These notes report only estimates from a machine-learned model of what the named methods would give, not calculations or measurements. Some random noise has been added.

For Pb on SiGe(110) with one Ru atom in an interstitial position at the interface (remark: an idealized interface), ML-estimated r²SCAN gives the segregation energy as -1.8 eV.
For the interface segregation energy (lowest-energy interface site minus semiconductor bulk site) of the Mo_i defect located at the Si(100)/Bi (arsenic type) boundary (remark: an idealized interface), ML-estimated r²SCAN yields -0.2 eV.
Checked the ML-estimated r²SCAN bulk-to-interface segregation energy for the Al-on-Si substitution where ZrGe (FeB type) meets Si(111) (remark: an idealized interface) and got -1.2 eV.
According to ML-estimated r²SCAN, the segregation energy (final minus initial energy as the dopant leaves the semiconductor interior for the best interface site) for an interface between Ni3Si and Ge(100) containing interstitial Zn (remark: an idealized interface) equals about -2.3 eV.
ML-estimated r²SCAN segregation energy (negative when the best interface site is more stable than a site inside the semiconductor) for the NbC/SiGe(110) heterointerface hosting interstitial Pd (remark: an idealized interface): about -1.5 eV.
Property: segregation energy; system: F at an interstitial site at the plane of contact between Nb (bcc) and Ge(100) (remark: an idealized interface); ML-estimated r²SCAN value: about -1.0 eV.
For the Cu interstitial at an interface site in the Re/Si(110) stack (remark: an idealized interface), the minimum segregation energy (interface minus semiconductor interior, at the most favourable site) at the ML-estimated r²SCAN level of theory is about -1.29 eV.
Here the dopant segregation energy for W at an interstitial site at the junction of MoAl5 (relaxed from COD 1522874) and Si(111) (remark: an idealized interface) is given by ML-estimated r²SCAN as -2.9 eV.
